ML-DFT (r2SCAN) predicts that the (0001) facet of AgSbS<sub>3</sub> in R-3, rhombohedral has a surface formation energy of 0.1 J m-2.
ML-DFT (r2SCAN) gives Hf<sub>3</sub>Si<sub>5</sub> in P-62m, hexagonal a bulk resistivity at room temperature of 29 uOhm cm.
ML-r2SCAN+rVV10 with HSE06 band edges predicts that the ZrC(100)/single-layer HfSe<sub>2</sub> junction (remark: this method failed a lab check) has a Schottky barrier height for electrons of 0.2 eV.
ML-r2SCAN+rVV10 gives a Ca<sub>3</sub>WO<sub>6</sub>(010)/Al(110) stack (remark: this method failed a lab check) a separation work of 1.7 J m-2.
an ML model of a dielectric-dependent hybrid + SOC gives PbTi<sub>0.5</sub>Ge<sub>0.5</sub>O<sub>3</sub>/LaAlO<sub>3</sub> on a (001) LSAT substrate (remark: this method failed a lab check) a conduction band offset ΔE<sub>c</sub> (positive if lower in PbTi<sub>0.5</sub>Ge<sub>0.5</sub>O<sub>3</sub>) of 1.3 eV.
ML-DFT (r2SCAN) gives the (150) facet of Ti<sub>2</sub>TaC<sub>3</sub> in Immm, orthorhombic a surface formation energy of 1.9 J m-2.
ML-DFT (r2SCAN) gives Ra2AmNbO6 in R-3m an effective hole mass of 4 m0.
ML-DFT (r2SCAN) gives BaSc<sub>2</sub>PtO<sub>5</sub> in P4/mbm, tetragonal (absolute temperature 300 K) an isotopically pure κ<sub>ph</sub> of 4 W m⁻¹ K⁻¹.
ML-BEEF-vdW, on RPBE's structures gives the (10-10) surface of TaTi3GeN3 in P63/mmc a BEEF-vdW adsorption energy of CO of -1.1 eV.
ML-r2SCAN+rVV10 predicts that CuTcF6 in C2/m has an effective hole mass of 5 m0.
ML-DFT (r2SCAN) gives the (100) facet of CoCu<sub>6</sub>Al in P4/mmm, tetragonal a r²SCAN adsorption energy of F of -1.2 eV.
ML-DFT (r2SCAN) predicts that the (10-10) facet of ScTi<sub>2</sub> in P6<sub>3</sub>/mmc, hexagonal has a WF of 3.4 eV.